Provenance: each value below was estimated by a machine-learned model emulating the named method, and none was calculated or measured. Some random noise has been added.

Checked the ML-estimated r²SCAN segregation energy (negative when the best interface site is more stable than a site inside the semiconductor) for In on the Si sublattice at the interface between Cu and Si(110) (remark: an idealized interface) and got -0.84 eV.
Question: For a complex of an adsorbed Sc atom and one Si atom in place of a host Mo atom at nearest-neighbour separation in 1L-MoTe$_2$ (remark: all defects neutral), what is the defect-defect binding energy in ML-estimated HSE06? Answer: about 3.5 eV.
For F on Ge's site next to Sr on Ge's site in zinc-blende SiGe (F-43m, an ordered alloy), the association energy for neutral pair from neutral constituents (energy released on pairing) at the ML-estimated HSE06 level of theory is 2.92 eV.
When Ir(111) bonded to YF$_3$(111) (β-YF3 type) with 9.2 atoms/nm² of O in between (remark: not checked against measurements) is treated with ML-estimated r²SCAN, the separation energy per unit area (after relaxation, impurity kept on the side that minimizes the energy) is 0.04 J/m².
Within the ML-estimated HSE06 approximation, the E_bind (positive means attraction) for neutral defects for a defect pair of a Ge vacancy and Pt replacing Si in zinc-blende SiGe (F-43m, an ordered alloy) takes the value about 2.44 eV.
With exchange and correlation described by ML-estimated HSE06, the attachment energy (one extra neutral interstitial joining a neutral cluster, positive if bound) for the complex formed when the F_i defect joins a single Si2V defect in diamond-cubic Ge (Fd-3m) is 2.5 eV.
In ML-estimated r²SCAN, the interfacial segregation energy (energy at the preferred interface site, taking the semiconductor interior as zero) associated with an extra Pd atom between lattice sites at the buried interface of YGe (CrB type)-covered Si(110) (remark: an idealized interface) is about -2.1 eV.
Evaluating the segregation energy (final minus initial energy as the dopant leaves the semiconductor interior for the best interface site) for an interface between NbIr and SiGe(001) containing Mg occupying one Si site (remark: an idealized interface) with ML-estimated r²SCAN gives -1.90 eV.
